| formula | symmetry | theory | remark | predicted band gap [eV] |
|---|---|---|---|---|
| La2Dy2Si4Pt5Rh | Pm | ML-r²SCAN | 4f levels left out | 0.00 |
| Mg2Zn3Sn | P63/mmc | ML-r²SCAN | - | 0.00 |
| ScMn6Sn4Si2 | P6/mmm | ML-r²SCAN | - | 0.00 |
| Lu3Hf5Mg5Sc2Al5O30 | I-4 | ML-r²SCAN | - | 4.79 |
| In3Hf2As3 | P63/mcm | ML-r2SCAN+rVV10 | - | 0.00 |
| Hf4MnPd | P4/mmm | ML-r²SCAN | - | 0.00 |
| Ti2W8Mn5 | P42/mnm | ML-r²SCAN | - | 0.00 |
| TaTi28NbCu2 | Cm | ML-r²SCAN | - | 0.00 |
| CeB2C | I4mm | ML-rev-vdW-DF2 | - | 0.00 |
| Cr2NiP3 | Fdd2 | ML-r²SCAN | - | 0.00 |
| Cu6AuAl2 | P-1 | ML-r²SCAN | - | 0.00 |
| Lu12RuTa3O28 | C2 | ML-r2SCAN+U | - | 1.50 |